Estimates, from a fitted model

For each compound: ML-estimated shear modulus [GPa]; ML-estimated volume modulus [GPa]
Si6As: 58 81
Ba7Sm2Ti4Al2O21: 74 129
CoGe2: 68 143
Ga4C: 53 88
VNbW (Im-3m, no. 229): 66 233
Si0.96Al0.04O1.972H0.016: 45.9 63
MgGd2Si2: 58 77
CsMnV0.04Ge1.96O6: 33.1 67
AlBNb: 136 193
Zr0.3Ti0.7N0.87: 169 250
Rh5Ga3: 72 203
As4CoH4K2O16: 18.9 37.3
Ti3AlInO: 75 148
TlGdBaTe3: 17.4 28.2
Mn2Ge0.5Sn0.5: 47.5 74
S0.2Se0.8As: 9.6 15.8
ZnN2O: 19.7 47.9
Fe0.94Ni0.06: 72 152
BaRuS3: 26.8 64
VPd2.85Mn0.15 (I4/mmm, no. 139): 75 181
ZnGeO2 (Pna21, no. 33): 29.6 59
NaZnAsS3: 14.5 26.8
Ti0.01Cr0.99: 116 154
elemental fluorine: 3.52 4.01
Zr2Pr2S7: 38.2 80
Fe0.8Ga1.2O3 (R-3c): 88 208
Fe2BeS4: 29.0 67
Ge2O2Nd (I4/mmm, no. 139): 41.2 93
TiNbS: 82 154
NiB2H14P2: 7.5 12.5
Ge0.68Si0.12Co6.32V0.88 (Pm-3m, no. 221): 85 196
Y3Sn4: 38.7 65